Machine-learning estimates, not calculations

ML-estimated r2SCAN+rVV10 predicts that the AlF3(10-14)/MgWO4(010) interface has a work of separation W_sep of 0.98 J m-2.